Estimated by a model fitted to DFT

theta-aluminium oxide (C2/m, #12), Al-site W next to Al on the O site (WAl–AlO) by estimated HSE => binding energy (positive if they attract) (Al_O(-1) + W_Al(+1) → Al_O–W_Al(0)) 2.98 eV
C (Fd-3m), Lu migration by the vacancy mechanism, diamond-cubic, on C's site, paired with a vacancy of C, charge -1 by surrogate HSE => migration barrier 9.91 eV
monoclinic zirconium oxide, interstitial Ni atom next to O-site N (Niᵢ–N_O) by ML-predicted HSE => binding energy (positive if they attract) (Fermi level at the host's own trapped hole's level) -2.05 eV
zinc-blende ZnSe (F-43m), F on Se's site next to In on Zn's site by estimated HSE => binding energy (positive if they attract) (Fermi level at the conduction band's bottom) 1.17 eV
hafnium dioxide (HfO₂) (Pca2₁, #29), Hf-site Ti next to O-site As (TiHf–AsO) by ML-predicted HSE => binding energy (positive if they attract) (As_O(-1) + Ti_Hf(-2) → As_O–Ti_Hf(-3)) 0.02 eV
c-boron nitride, interstitial Na atom next to B-site Li (Naᵢ–Li_B) by estimated HSE (remark: shallow levels aren't counted) => transition level above valence band (0/-1) 1.06 eV
InGaAs2 (P-4m2), W migration by the interstitial mechanism, ordered zinc-blende, charge 0 by surrogate HSE => migration barrier 0.94 eV
α-quartz silicon dioxide (P3₂21, #154), interstitial Na atom next to an interstitial F atom (Naᵢ–Fᵢ) by ML-estimated HSE => binding energy (positive if they attract) (between neutral defects) 6.76 eV
4H-silicon carbide (P6₃mc, #186), C-site Ge next to Si-site B (GeC–BSi) by ML-HSE => binding energy (positive if they attract) (between neutral defects) 1.86 eV
tetragonal rutile stannic oxide, O-site C next to O-site As (CO–AsO) by surrogate HSE => binding energy (positive if they attract) (As_O(-1) + C_O(+2) → As_O–C_O(+1)) 2.57 eV
α-quartz germanium oxide, Pᵢ diffusion, 1+ charge state by ML-estimated r²SCAN => migration barrier 1.37 eV
ceria (CeO₂), pair made of Mn at the Ce position and Cu at the Ce position by ML-HSE => binding energy (positive if they attract) (Cu_Ce(-3) + Mn_Ce(-2) → Cu_Ce–Mn_Ce(-5)) -0.32 eV
HZO (HfZrO₄) (Pc, #7), Hf-site Zn next to Zr-site Y (ZnHf–YZr), an ordered alloy by surrogate HSE (remark: shallow levels aren't counted) => transition level below conduction band (+1/0) 4.96 eV
anatase titania (I4₁/amd, #141), O-site N next to Ti-site Ga (NO–GaTi) by ML-estimated HSE => binding energy (positive if they attract) (Ga_Ti(-1) + N_O(+5) → Ga_Ti–N_O(+4)) 1.2 eV
gallium(III) arsenide (GaAs), As vacancy defect next to As-site F (VAs–FAs) by ML-predicted HSE (remark: shallow levels aren't counted) => transition level above valence band (+1/0) 0.88 eV
tetragonal strontium titanium oxide, Ti-site Mn next to Sr-site In (MnTi–InSr) by ML-HSE => binding energy (positive if they attract) (In_Sr(+1) + Mn_Ti(-1) → In_Sr–Mn_Ti(0)) 0.09 eV
bixbyite indium sesquioxide, O-site N next to In-site Ca (NO–CaIn) by surrogate HSE (remark: shallow levels aren't counted) => transition level above valence band (+2/+1) 1.76 eV
2H-molybdenum(IV) sulfide (P6₃/mmc, #194), interstitial Ni atom next to Mo-site Sc (Niᵢ–Sc_Mo) by surrogate HSE (remark: shallow levels aren't counted) => transition level above valence band (0/-1) 0.16 eV
β-silicon nitride, Si-site Ti next to Si-site In (TiSi–InSi) by surrogate HSE => binding energy (positive if they attract) (between neutral defects) 0.11 eV
cubic yttrium(III) oxide, interstitial Mn atom next to O-site I (Mnᵢ–I_O) by ML-estimated HSE => binding energy (positive if they attract) (I_O(-1) + Mn_i(-1) → I_O–Mn_i(-2)) 0.25 eV
IGZO (InGaZnO₄) (P2/m, #10), Zn vacancy defect next to Zn-site Sr (VZn–SrZn), an ordered alloy by ML-estimated HSE (remark: shallow levels aren't counted) => transition level below conduction band (+1/-2) 1.67 eV
beta-Ga2O3 (C2/m), Na on Ga's site next to interstitial Li by ML-predicted HSE => binding energy (positive if they attract) (Na_Ga(-2) + Li_i(+1) → Na_Ga–Li_i(-1)) 1.28 eV
indium(III) phosphide (InP), P-site F next to P-site C (FP–CP) by ML-predicted HSE (remark: shallow levels aren't counted) => transition level above valence band (+1/0) 1.21 eV
gallium(III) phosphide (GaP), Sr–vacancy pair moving on the Ga sublattice, 4- charge state by ML-HSE => migration barrier 2.43 eV